Surrogate-model predictions

We ran ML-r²SCAN+rVV10 on Sr2Nb2O7 (010)/TiPtGe (100) and found that its work of separation is 0.86 J m⁻².
We ran ML-r²SCAN+rVV10 on SrNb2O6 (010)/RbIO3 (11-20) and found that its work of separation is 0.88 J m⁻².
When TmAu (110)/Ba2Nb5O9 (001) is calculated with ML-r²SCAN+rVV10, the work of separation is 1.82 J m⁻².
We ran ML-r²SCAN+rVV10 on RbGeI3 (110)/cubic CuI (110) and found that its work of separation is 0.24 J m⁻².
When HfN (100)/MnIr (110) is calculated with ML-r²SCAN+rVV10, the work of separation is 3.16 J m⁻².
We ran ML-r²SCAN+rVV10 on Fe2B (001)/TmIn3 (100) and found that its work of separation is 3.05 J m⁻².
When the La (001)/Ta2Si (112) (CuAl2 type) interface is calculated with ML-r²SCAN+rVV10 (remark: this method has passed no lab check, and failed one on pairs that react), the work of separation is 2.77 J m⁻².
When PtTe2 (0001)/cubic CdS (111)A is calculated with ML-r²SCAN+rVV10 (remark: this method failed a lab check: work of separation), the work of separation is 0.43 J m⁻².
When ZrTe3 (001)/CaZnF4 (101) is calculated with ML-r²SCAN+rVV10 (remark: this method failed a lab check: work of separation), the work of separation is 0.31 J m⁻².
We ran ML-r²SCAN+rVV10 on Pt2Ge3 (100)/AgGaTe2 (110) (remark: this method failed a lab check: work of separation) and found that its work of separation is 1.46 J m⁻².
When the La (001)/Pb-terminated PbTiO3 (100) (tetragonal perovskite type) interface is calculated with ML-r²SCAN+rVV10 (remark: this method failed a lab check: a work of adhesion's change between two substrates), the work of separation is 1.57 J m⁻².
When ThIr5 (11-21)/YIr2 (111) is calculated with ML-r²SCAN+rVV10, the work of separation is 4.55 J m⁻².
When P4/nmm ZrSiSe(001) on Pm-3m HfIr3(100) is calculated with ML-r²SCAN+rVV10, the work of separation is 2.01 J m⁻².
We ran ML-r²SCAN+rVV10 on VP (10-10)/ZrSiO4 (110) (remark: this method failed a lab check: work of separation) and found that its work of separation is 0.41 J m⁻².
We ran ML-r²SCAN+rVV10 on P63/mmc Ho(0001) on Im-3m Ta(110) and found that its work of separation is 3.41 J m⁻².
When Bi (01-12)/Sc2C (0001) is calculated with ML-r²SCAN+rVV10, the work of separation is 2.3 J m⁻².
When Pm-3m Ti3AlN(110) on Pnma SrGd2O4(001) is calculated with ML-r²SCAN+rVV10 (remark: this method failed a lab check: work of separation), the work of separation is 2.49 J m⁻².
When K (100)/β-Co (110) is calculated with ML-r²SCAN+rVV10, the work of separation is 1.09 J m⁻².
We ran ML-r²SCAN+rVV10 on AgGaS2 (110)/MgCl2 (0001) and found that its work of separation is 0.16 J m⁻².
We ran ML-r²SCAN+rVV10 on ErSb (100)/MgRh2O4 (100) (remark: this method failed a lab check: work of separation) and found that its work of separation is 3.43 J m⁻².
When the Sr (001)/SrSnO3 (001) (orthorhombic perovskite type) interface is calculated with ML-r²SCAN+rVV10 (remark: this method failed a lab check: a work of adhesion's change between two substrates), the work of separation is 2.4 J m⁻².
We ran ML-r²SCAN+rVV10 on Cu3Sn (001)/CdSiAs2 (110) (remark: this method failed a lab check: work of separation) and found that its work of separation is 1.15 J m⁻².
When Zr3AlN (001)/YI3 (0001) is calculated with ML-r²SCAN+rVV10 (remark: this method failed a lab check: work of separation), the work of separation is 0.44 J m⁻².
When Pt3Si (10-1)/LaTaO4 (001) is calculated with ML-r²SCAN+rVV10 (remark: this method failed a lab check: work of separation), the work of separation is 1.64 J m⁻².
When MoSi2 (101)/As2Se3 (010) is calculated with ML-r²SCAN+rVV10 (remark: this method failed a lab check: work of separation), the work of separation is 1.12 J m⁻².
We ran ML-r²SCAN+rVV10 on HoTl (111)/Sr3P2O8 (0001) (remark: this method failed a lab check: work of separation) and found that its work of separation is 1.36 J m⁻².
When YB4 (100)/β-Co (110) is calculated with ML-r²SCAN+rVV10, the work of separation is 2.38 J m⁻².
We ran ML-r²SCAN+rVV10 on YPt2 (100)/Mo2B (001) and found that its work of separation is 3.94 J m⁻².
We ran ML-r²SCAN+rVV10 on the Ni (001)/Ca-terminated CaZrO3 (010) (orthorhombic perovskite type) interface (remark: this method failed a lab check: a work of adhesion's change between two substrates) and found that its work of separation is 1.45 J m⁻².
We ran ML-r²SCAN+rVV10 on ScPt (110)/TiO2 (101) [I4_1/amd] (remark: this method failed a lab check: work of separation) and found that its work of separation is 1.72 J m⁻².
When the CoAl (110)/LiTaO3 (11−20) (lithium niobate type) interface is calculated with ML-r²SCAN+rVV10 (remark: this method failed a lab check: a work of adhesion's change between two substrates), the work of separation is 1.39 J m⁻².
When Co2AlSi2 (01-11)/LiPd (10-10) is calculated with ML-r²SCAN+rVV10, the work of separation is 3.21 J m⁻².